Rough figures, taken from calculations and perturbed at random

{"formula": "α-Al2O3", "case": "Al-site vacancy next to a H interstitial", "xc": "approximate HSE06", "remark": "the host may rearrange around v_Al–H_i(+1)", "transition level above valence band (+1/0) [eV]": 0.72}
{"formula": "baddeleyite (ZrO2)", "case": "F-on-O substitution next to a N-on-O substitution", "xc": "approximate HSE06", "binding energy (positive if they attract) (F_O(+1) + N_O(+2) → F_O–N_O(+3)) [eV]": -0.07}
{"formula": "4H-SiC", "case": "N-on-C substitution next to a N interstitial", "xc": "approximate HSE06", "transition level above valence band (+1/0) [eV]": 0.81}
{"formula": "beta-Si3N4", "sg": "P63/m", "case": "O on N's site next to a vacancy of N", "xc": "approximate HSE06", "binding energy (positive if they attract) (O_N(+1) + v_N(-1) → O_N–v_N(0)) [eV]": 1.4}